Estimates, from a fitted model

Columns: ML-estimated forbidden gap [electron volts]; ML-estimated polycrystalline Young's modulus [GPa]; ML-estimated incompressibility [GPa]; ML-estimated ΔH_f [eV per atom]
Zn2W3O8 [P63mc] = 1.83, 203, 180, -1.95
InAgMo0.05W1.95O8 = 3.11, 101, 113, -1.89
copper calcium oxide (CuCa5O6) = 2.56, 175, 121, -2.88
silver bismuth selenide (Ag3BiSe4) = 0.41, 34.8, 50.1, -0.18
monoclinic Ag4Ni7P6O24 [Cm, No. 8] = 3.89, 121, 100, -1.84
LaCrSe3 = 0.65, 95, 83, -1.48
BaAg2Ge0.6Si0.4Se4 = 1.68, 40.7, 41.2, -0.84
barium copper molybdenum oxide (Ba2CuMoO6) = 2.03, 147, 113, -2.43